Calculated results with some random noise added

We ran approximate HSE on the N<sub>O</sub>-W<sub>Hf</sub> associate in monoclinic ordered Hf<sub>0.5</sub>Zr<sub>0.5</sub>O<sub>2</sub> (Pc) (an ordered alloy) (remark: a level of N_O–W_Hf may be missing) and found that its trap level E<sub>t</sub> − E<sub>v</sub> (+1/0) is 3.83 eV.
We ran approximate HSE on the Lu<sub>Hf</sub>-Mg<sub>Hf</sub> associate in monoclinic HfO<sub>2</sub> (remark: the host may rearrange around Lu_Hf–Mg_Hf(0); the host may rearrange around Mg_Hf(+1)) and found that its E<sub>bind</sub> (Lu<sub>Hf</sub>′ + Mg<sub>Hf</sub><sup>•</sup> -> (Lu<sub>Hf</sub>-Mg<sub>Hf</sub>)<sup>×</sup>, > 0 is attractive) is 1.16 eV.